Estimates, from a fitted model

Columns: ML-estimated bulk modulus [gigapascals]; ML-estimated thermal conductivity [W/(cm K)]; ML-estimated isotropic shear modulus [GPa]
AgO3 32 0.054 18
NdTi3 [Pm-3m] 73 0.09 31
Zn0.58Cu0.44Ni0.245Pt0.735 190 0.68 63
Ir0.31Co0.69 240 0.65 120
Tb2ScAg3Ge3 90 0.019 55
TaB0.986Se0.01 [Fm-3m] 300 0.64 220
TaB12 250 0.46 200
Al23Ga50 [P-1] 66 0.65 29